Surrogate-model predictions

4H-SiC, O substituting for C adjacent to the Cu_i defect | ML-predicted HSE06 | binding energy (positive if they attract) (O_C(0) + Cu_i(-1) → O_C–Cu_i(-1)) 1.31 eV